Calculated results with some random noise added

m-HfO2, complex of an Y atom occupying a Hf site and a vacant O site / approximate HSE06 / pair binding energy (Y_Hf(-1) + v_O(0) → Y_Hf–v_O(-1)) -0.04 eV